Estimated by a model fitted to DFT

| Crystal | Functional | Remark | Work of separation [J/m²] |
|---|---|---|---|
| W (110)/Ca-terminated CaTiO₃ (010) interface | surrogate r2SCAN+rVV10 | this method failed a lab check: a work of adhesion's change between two substrates | 1.47 |
| Mo₂N (100) deposited on MgGeP₂ (001) | surrogate r2SCAN+rVV10 | this method failed a lab check: work of separation | 2.5 |
| LaS (100) deposited on VTc (100) | surrogate r2SCAN+rVV10 | - | 2.5 |
| Pnma MoO3(100) on I41/amd TaBO4(110) | surrogate r2SCAN+rVV10 | - | 0.26 |
| Li (110)/La₂SiO₅ (1̄01) interface | surrogate r2SCAN+rVV10 | this method failed a lab check: a work of adhesion's change between two substrates | 0.94 |
| RuAl (110) deposited on Cu₂CdSiSe₄ (010) | surrogate r2SCAN+rVV10 | this method failed a lab check: work of separation | 1.49 |
| RuAl (111) deposited on InP (111)B | surrogate r2SCAN+rVV10 | this method failed a lab check: work of separation | 4.76 |
| ZrRh₃ (111) deposited on NbGe₂ (101̄0) | surrogate r2SCAN+rVV10 | - | 3.84 |
| Ti₅Si₃ (0001) deposited on TiRu (111) | surrogate r2SCAN+rVV10 | - | 5.37 |
| I4/mmm TiAl3(112) on Pm-3m Sr3BiN(110) | surrogate r2SCAN+rVV10 | this method failed a lab check: work of separation | 0.86 |
| Cmcm CsCuO(100) on R-3c Al2O3(01-12) | surrogate r2SCAN+rVV10 | - | 1.02 |
| KAuO₂ (010) deposited on GaSb (110) | surrogate r2SCAN+rVV10 | - | 0.25 |
| PtSb (101̄0) deposited on Ti₂InN (0001) | surrogate r2SCAN+rVV10 | - | 3.5 |
| Pm-3m BaSnO3(100) on P-3m1 SrMg2As2(10-11) | surrogate r2SCAN+rVV10 | - | 1.88 |
| Ca₂SnO₄ (010) deposited on NaTmS₂ (101̄4) | surrogate r2SCAN+rVV10 | - | 1.1 |
| NdOCl (001) deposited on CoAsS (010) | surrogate r2SCAN+rVV10 | - | 0.78 |
| ThGe (100) deposited on WS₂ (0001) | surrogate r2SCAN+rVV10 | this method failed a lab check: work of separation | 0.55 |
| Lu₂Si₂O₇ (010) deposited on BaCl₂ (100) | surrogate r2SCAN+rVV10 | - | 0.69 |
| ZrRu (111) deposited on ZrC (100) | surrogate r2SCAN+rVV10 | - | 3.05 |
| Fm-3m ThGe(100) on P6/mmm LaZn5(11-21) | surrogate r2SCAN+rVV10 | - | 1.87 |
| Li₂S (110) deposited on OsAs₂ (010) | surrogate r2SCAN+rVV10 | - | 1.05 |
| Cu₂HgSiTe₄ (001) deposited on K₂S (111) | surrogate r2SCAN+rVV10 | - | 0.47 |
| ZrTe (101̄1) deposited on NiSi (001) | surrogate r2SCAN+rVV10 | - | 2.6 |
| Pm-3m MgAg(100) on P4/mmm NbRu(110) | surrogate r2SCAN+rVV10 | - | 2.82 |
| SrPd₅ (0001) deposited on LaPt₂ (111) | surrogate r2SCAN+rVV10 | - | 4.44 |
| MoB (001) deposited on hexagonal Co (101̄1) | surrogate r2SCAN+rVV10 | - | 5.36 |
| SrTiO₃ (110) deposited on Bi₂SiO₅ (110) | surrogate r2SCAN+rVV10 | - | 1.16 |
| Au (100) deposited on SrCuAs (112̄0) | surrogate r2SCAN+rVV10 | this method failed a lab check: work of separation | 1.8 |
| NiSi₂ (111) deposited on Pb (111) | surrogate r2SCAN+rVV10 | - | 1.43 |
| Rh₂P (111) deposited on LiF (100) | surrogate r2SCAN+rVV10 | this method failed a lab check: work of separation | 0.36 |
| RhSi (100) deposited on TiAl₃ (101) | surrogate r2SCAN+rVV10 | - | 3.22 |
| YRh₂ (110) deposited on K₂S (110) | surrogate r2SCAN+rVV10 | this method failed a lab check: work of separation | 1.27 |